# Machine-learning estimates for known or invented materials

With ML-DFT (r2SCAN), we obtain for AlGa₂AuCa (space group Imm2, orthorhombic) a minimum unscreened plasma energy over polarizations of 5.39 eV.
Calculations on Cu₆Sr₅ (space group Cmmm, orthorhombic) with ML-DFT (r2SCAN) yield an optical dielectric constant (imaginary part, 633 nm) of 10.3.
With ML-r2SCAN+rVV10, we obtain for amorphous Ge37Sb13Se50 (remark: a learned potential made the glass) a ⟨CN⟩ of 2.9.
With ML-r2SCAN+rVV10, we obtain for MAX-phase Ti₂AlN(0001) with a rhombohedral Bi(0001) overlayer a shortest distance across the interface of 2.77 Å.